Estimates for ideal, clean interfaces

cubic TaN(100) on top of cubic LaMg<sub>2</sub>(111) by ML-predicted r2SCAN+rVV10 → work of separation 2.15 J/m²